Output of a DFT surrogate for known or invented materials

RbCl(100)/cubic GeTe(111) heterointerface by ML-r2SCAN+rVV10 with HSE06 band edges => valence offset (film less substrate) -3.19 eV
I-42d ZnGeAs2(100) on I4/mmm Tb2O2Te(101) by ML-r2SCAN+rVV10 with HSE06 band edges (remark: 4f levels left out) => valence offset (film less substrate) 0.46 eV
W$_8$Sn$_5$O$_{22}$ in P6$_3$/m, S replacing O, defect formation energy minimized over growth conditions by ML-r2SCAN with HSE06 band edges (remark: further charges may be stable) => formation energy with Fermi level in mid gap 1.15 eV
Ir$_6$Hf$_7$B$_8$ in P6/m by ML-r²SCAN => estimated band gap 0.00 eV